The numbers that follow are not calculations or measurements: all are machine-learned estimates of what the specified method would give. Some random noise has been added.

For a single Cr interstitial where CuAl meets SiGe(110) (remark: an idealized interface), we find the ML-r2SCAN interfacial segregation energy to be about -3.09 eV.
For reference, the ML-HSE06 cluster binding energy (isolated neutral vacancy and dopants minus the neutral cluster) for the BeGaV complex in silicon is 3.25 eV.
Using ML-r2SCAN, we find that the interface segregation energy for substitutional Sb at the buried interface of Hf5Ge3 (Mn5Si3 type)-covered SiGe(110) (remark: an idealized interface) is -0.57 eV.
Within the ML-HSE06 approximation, the defect binding energy (pair and separate parts all uncharged, positive means bound) for an extra Ru atom between lattice sites and Sc at a site normally held by Ge on neighbouring sites in rutile GeO2 takes the value 3.5 eV.
The segregation energy (energy change on moving the dopant from inside the semiconductor to its most stable interface site) obtained with ML-r2SCAN for Y on Si(110) with an interstitial Na atom at the interface (remark: an idealized interface) is -2.6 eV.
With the ML-HSE06 functional, the binding energy (neutral pair relative to its separate neutral parts, positive if bound) for a single Co interstitial adjacent to an interstitial Fe atom in 4H-SiC works out to 1.94 eV.
The value we adopt for the ML-r2SCAN segregation energy (dopant energy at the best interface site minus that inside the semiconductor) of one Pt atom in an interstitial position at the interface of Si(001) with an overlayer of amorphous SiO1.22N0.52 (remark: an idealized interface; a learned potential made the glass) is -0.44 eV.
With exchange and correlation described by ML-HSE06, the pair binding energy (energy of the isolated neutral defects minus that of the neutral pair) for one Pd atom in an interstitial position immediately neighbouring the Cr_i defect in germanium is 0.7 eV.
Q: What is the ML-r2SCAN interfacial segregation energy (energy at the preferred interface site, taking the semiconductor interior as zero) for the Nb3Rh (relaxed from COD 1538197)/Si(110) interface with the Se_Si substitutional defect (remark: an idealized interface)? A: -2.59 eV.
Method: ML-r2SCAN; property: work of separation; structure: Na(110) on fluorite-type SrF2(111) with P at 9.7 atoms per nm² where the two meet (remark: not checked against measurements); value: 0.42 J/m2.
Applied to In(101)/C-ended ζ-Fe2N-type W2C(110) with Cl at an areal density of 6.3 nm^-2 between film and substrate (remark: this method has passed no lab check, and failed one on pairs that react), ML-r2SCAN+rVV10 gives the work of separation as 1.1 J/m2.
The ML-r2SCAN+rVV10 relaxed separation work (lower of the values for leaving the impurity on the film or on the substrate) for an overlayer of Sn(100) on LaOBr(001) (matlockite structure) with S impurities at 9.7e14 cm⁻² at the buried interface (remark: this method failed a lab check: a work of adhesion's change between two substrates) is 0.5 J/m2.
Estimated pair binding strength (energy by which the neutral pair lies below its separate neutral constituents) for the first-neighbour pair formed by an extra Li atom between lattice sites and interstitial H in Ge (Fd-3m) (ML-HSE06): 0.8 eV.
As for a defect pair in SiGe (F-43m) with Na occupying one Si site next to one Pd atom in place of a host Ge atom (remark: all defects neutral), the defect-defect binding energy with ML-HSE06 comes out at 1.9 eV.
For a film of Pd(111) on NbN(001) (rock salt structure) with N at 1/4 monolayer coverage at the interface (remark: not checked against measurements), the interfacial work of separation at the ML-r2SCAN level of theory is 2.20 J/m².
At the ML-r2SCAN level, the work of adhesion (energy per area to part the interface into relaxed surfaces, leaving the impurity where the energy is lower) for the Au(111)/TaSi2(11-21) (C40 structure) junction incorporating 13.0 B atoms per square nanometre (remark: not checked against measurements) is 1.2 J/m2.
Density functional theory with ML-r2SCAN puts the dopant segregation energy (positive if the dopant prefers the semiconductor interior to every interface site) for N on a host lattice site located at the SiGe(110)/ZrGe boundary (remark: an idealized interface) at -2.8 eV.
